At the ML-DFT-r2SCAN level, Bi2Pb3O9 (space group P63/m) (at 300 K) shows an isotopically pure lattice thermal conductivity of 1.13 W/(m K).